Compound	Space group	Method	Result
Zr3SiO8	I-42m	ML-r2SCAN, quasi-harmonic to first order	mean linear thermal expansion coefficient at 300 K from r2SCAN 6.4 ×10⁻⁶ K⁻¹
WZn$_{4}$	R-3m, #166	ML-r²SCAN	direction-averaged coefficient of linear thermal expansion (CLTE) at 300 K 13.8 ×10⁻⁶ K⁻¹
Y$_{6}$FeGa$_{2}$	P-62m, #189	ML-r2SCAN, quasi-harmonic to first order	mean linear thermal expansion coefficient at 300 K from r2SCAN 11.7 ×10⁻⁶ K⁻¹
Fe3N	I41md	ML-r²SCAN	direction-averaged coefficient of linear thermal expansion (CLTE) at 300 K 10.3 ×10⁻⁶ K⁻¹
HfCaRh$_{2}$	Cmcm, #63	ML-r2SCAN, quasi-harmonic to first order	mean linear thermal expansion coefficient at 300 K from r2SCAN 9.9 ×10⁻⁶ K⁻¹
In$_{7}$IrO$_{8}$F$_{8}$	R-3m, #166	ML-r²SCAN	direction-averaged coefficient of linear thermal expansion (CLTE) at 300 K 8.4 ×10⁻⁶ K⁻¹
K2P2TeO8	P4bm	ML-r²SCAN	direction-averaged coefficient of linear thermal expansion (CLTE) at 300 K 17.6 ×10⁻⁶ K⁻¹
WTi	P2$_{1}$3, #198	ML-r²SCAN	direction-averaged coefficient of linear thermal expansion (CLTE) at 300 K 5.9 ×10⁻⁶ K⁻¹
PtTe	P6$_{3}$/mmc, #194	ML-r2SCAN, quasi-harmonic to first order	mean linear thermal expansion coefficient at 300 K from r2SCAN 12.9 ×10⁻⁶ K⁻¹
Cs2Sr2Te3	R-3m	ML-r2SCAN+rVV10, quasi-harmonic to first order	mean linear thermal expansion coefficient at 300 K from r2SCAN 18.6 ×10⁻⁶ K⁻¹
BaNi$_{4}$O$_{8}$	Pm, #6	ML-r²SCAN	direction-averaged coefficient of linear thermal expansion (CLTE) at 300 K 6.9 ×10⁻⁶ K⁻¹
Pd4As3	Pnma	ML-r2SCAN, quasi-harmonic to first order	mean linear thermal expansion coefficient at 300 K from r2SCAN 12.6 ×10⁻⁶ K⁻¹
Y3Ta2Os4	C2/m	ML-r2SCAN, quasi-harmonic to first order	mean linear thermal expansion coefficient at 300 K from r2SCAN 6.4 ×10⁻⁶ K⁻¹
YScZr4V6N6	Pmm2	ML-r2SCAN, quasi-harmonic to first order	mean linear thermal expansion coefficient at 300 K from r2SCAN 6.4 ×10⁻⁶ K⁻¹
Co4Sb3As	C2/m	ML-r2SCAN+rVV10, quasi-harmonic to first order	mean linear thermal expansion coefficient at 300 K from r2SCAN 11.0 ×10⁻⁶ K⁻¹
AcAlNi$_{4}$N$_{2}$	Fm-3m, #225	ML-r²SCAN	direction-averaged coefficient of linear thermal expansion (CLTE) at 300 K 10.7 ×10⁻⁶ K⁻¹